Predictions of a model fitted to DFT for known or invented materials

Ag(001) deposited on MgTiO3(10−14) was studied in ML-r²SCAN+rVV10 with HSE06 band edges, where its electron barrier equals 1.08 eV.
Within ML-r²SCAN+rVV10 with HSE06 band edges, Tl(0001) deposited on Bi2O3(010) is found to have an electron barrier of 1.01 eV.
Within ML-r²SCAN+rVV10 with HSE06 band edges, Pb(001) on Bi2O3(−101) (bismite structure) is found to have an electron barrier of 1.38 eV.
Within ML-r²SCAN+rVV10 with HSE06 band edges, TiN(001) deposited on CaMoO4(112) is found to have an electron barrier of 0.34 eV.